Surrogate-model predictions for known or invented materials:

Task: estimate the ML-r²SCAN result for Sc2Co3B6 in Cmmm.
Answer: predicted band gap 0.00 eV

Q: What does ML-r²SCAN+U give for monoclinic Sr$_4$PtTi$_3$O$_{12}$ in C2?
A: The predicted band gap is 1.72 eV.

Q: What does ML-r²SCAN+rVV10 give for BiS2 in P21/c?
A: The predicted band gap is 1.03 eV.

Q: What does ML-r²SCAN+rVV10 give for rhombohedral TlZr$_2$AsS$_2$ in R-3m?
A: The predicted band gap is 0.00 eV.

Q: What does ML-GGA-PBEsol give for trigonal Zn$_4$CoSn$_{10}$Ru in P3m1?
A: The predicted band gap is 0.00 eV.

Q: What does ML-r²SCAN give for hexagonal Ti$_3$Au$_2$In$_3$ in P-62m?
A: The predicted band gap is 0.00 eV.

Q: What does ML-r²SCAN give for Ti8GaGe2 in C2/m?
A: The predicted band gap is 0.00 eV.

Task: estimate the ML-r²SCAN result for tetragonal SmRh$_2$Pd$_2$C in I4/mmm (remark: 4f levels left out).
Answer: predicted band gap 0.00 eV

Q: What does ML-r²SCAN give for monoclinic Y$_3$Sn$_2$Si$_2$ in C2/m?
A: The predicted band gap is 0.00 eV.

Task: estimate the ML-r²SCAN+rVV10 result for orthorhombic Ga$_5$As$_4$P in Fmm2.
Answer: predicted band gap 1.23 eV

Task: estimate the ML-r²SCAN result for hexagonal SrBeGe in P6$_3$/mmc.
Answer: predicted band gap 0.00 eV

Task: estimate the ML-r²SCAN result for ScMg3Cu8 in P21/m.
Answer: predicted band gap 0.00 eV